# Values estimated by a neural network for materials that may not exist (not first-principles results)

ML-r2SCAN+rVV10 predicts that the neutral S vacancy (V_S) in freieslebenite (PbAgSbS3) (under sulfur-rich conditions) has a formation energy of 1.6 eV.

ML-r2SCAN+U predicts that the neutral Mn vacancy (V_Mn) in rhombohedral Fe4MnMgO8 (space group R3m, no. 160) (under manganese-rich conditions) has a formation energy of 4.4 eV.

ML-r2SCAN+D4 predicts that the neutral Te vacancy (V_Te) in orthorhombic GaScTe4 (space group Cmc2_1, no. 36) (under tellurium-rich conditions) has a formation energy of 1.0 eV.

ML-r2SCAN+rVV10 predicts that the neutral P vacancy (V_P) in monoclinic MnP2S4 (space group C2/m, no. 12) (under phosphorus-rich conditions) has a formation energy of 1.4 eV.

ML-r2SCAN+rVV10 gives the neutral Ca vacancy (V_Ca) in monoclinic Mn5Ca2Cl12 (space group P2_1/m, no. 11) (under calcium-rich conditions) a formation energy of 6.4 eV.

ML-r2SCAN gives a neutral Sc vacancy in Sc7Si3 (space group R-3) (Sc-rich) a formation energy of 1.3 eV.

ML-r2SCAN gives the neutral Cu vacancy (V_Cu) in rhombohedral CuPt8Ca3 (space group R3m, no. 160) (under copper-rich conditions) a formation energy of 0.3 eV.

ML-r2SCAN predicts that a neutral Cu vacancy in Cu2AuF6 (space group P-1) (Cu-rich) has a formation energy of 2.7 eV.

ML-r2SCAN+rVV10 predicts that a neutral Te vacancy in BeTl6Te8 (space group Ima2) (Te-rich) has a formation energy of 0.5 eV.

ML-r2SCAN predicts that a neutral P vacancy in TaRhP (space group Pnma) (P-rich) has a formation energy of 2.4 eV.

ML-r2SCAN+rVV10 predicts that a neutral Mg vacancy in Ag2MgSiTe4 (space group I-42m) (Mg-rich) has a formation energy of 2.7 eV.

ML-r2SCAN gives the neutral Y vacancy (V_Y) in tetragonal Ga2ZnY5 (space group I4/mcm, no. 140) (under yttrium-rich conditions) a formation energy of 1.9 eV.